At the ML-DFT (r2SCAN) level, orthorhombic Ca$_2$GaN$_4$Sb in No. 31 shows a largest clamped film e31f of 1.76 C/m². According to ML-DFT (r2SCAN), orthorhombic AgAs$_2$NbO$_6$ in No. 31 has a largest clamped film e31f of 1.19 C/m². At the ML-DFT (r2SCAN) level, rhombohedral Cd$_4$Mg$_8$O$_{15}$Zn$_3$ in No. 160 shows a largest clamped film e31f of 0.66 C/m². According to ML-r2SCAN+rVV10 and r2SCAN, tetragonal Al$_2$PdS$_4$ in No. 82 has a largest clamped film e31f of 0.335 C/m². At the ML-PBEsol+U level, triclinic Ag$_3$F$_8$Ni in No. 1 shows a largest clamped film e31f of 0.180 C/m². At the ML-DFT (r2SCAN) level, hexagonal Ac$_4$Cl$_3$NS$_3$ in No. 186 shows a largest clamped film e31f of 0.252 C/m². According to ML-DFT (r2SCAN), tetragonal Be$_3$Na$_8$Se$_{16}$Si$_4$Zn in No. 82 has a largest clamped film e31f of 0.47 C/m². At the ML-DFT (r2SCAN) level, KNiGdO6 in P312 shows a largest clamped film e31f of 0.43 C/m². According to ML-DFT (r2SCAN), orthorhombic K$_2$PtSe$_2$ in No. 36 has a largest clamped film e31f of 0.091 C/m². At the ML-DFT (r2SCAN) level, Mg2SnAs2Se in I-4m2 shows a largest clamped film e31f of 0.104 C/m². At the ML-r2SCAN+rVV10 and r2SCAN level, triclinic Bi$_3$S$_8$Sr$_2$Y in No. 1 shows a largest clamped film e31f of 0.89 C/m². According to ML-DFT (r2SCAN), tetragonal Ag$_2$F$_2$Mg$_2$SeTe in No. 99 has a largest clamped film e31f of 0.121 C/m².